Tm<sub>2</sub>Mg<sub>3</sub>Ga<sub>2</sub>P<sub>14</sub> (space group C2/c), native P interstitial (P<sub>i</sub>) | ML-r2SCAN+rVV10 with HSE06 band edges (remark: further charges may be stable; 4f levels left out) | trap level E<sub>t</sub> − E<sub>v</sub> (1−/0): 0.99 eV
BiSbClF7 (space group P-1) | ML-HSE06 | estimated energy band gap: 5.09 eV
tetragonal YSi<sub>2</sub> (001)/rhombohedral MgTiO<sub>3</sub> (01-12) Schottky contact | ML-r2SCAN+rVV10 with HSE06 band edges (remark: this method failed a lab check) | Schottky barrier height for electrons: 1.04 eV
amorphous Si44Mg31Y13La12 oxide | ML-r2SCAN (remark: a learned potential made the glass) | estimated gap with tail states: 4.43 eV